Surrogate-model predictions

Mo(110) on TiSi(210) (FeB structure) / ML-predicted r²SCAN+rVV10 (remark: this method has passed no lab check, and failed one on pairs that react) / W_sep 4.12 J/m^2
niobium nitride (10-10) (P-6m2)/ditungsten boride (101) (I4/mcm) junction / ML-predicted r²SCAN+rVV10 / W_sep 3.63 J/m^2